Calculated results with some random noise added

A N$_{O}$-S$_{O}$ pair in monoclinic HfO$_2$ in No. 14 was studied in approximate DFT-HSE06 (remark: N_O–S_O(+7) has rearranged away from the named sites; N_O–S_O(+7) may not be converged; N_O–S_O(+5) may not be converged; a level of N_O–S_O may be missing), where its trap level E$_t$ − E$_v$ (+7/+5) equals 1.03 eV. Within approximate DFT-HSE06, N on O's site next to Sc on Zr's site in monoclinic ZrO2 in P21/c is found to have a trap level E$_t$ − E$_v$ (+1/-2) of 1.98 eV. Within approximate DFT-HSE06, an As$_{N}$-N$_{i}$ pair in wurtzite GaN in No. 186 (remark: As_N–N_i(-1) is lower with its parts further apart) is found to have a trap level E$_t$ − E$_v$ (0/-1) of 2.66 eV.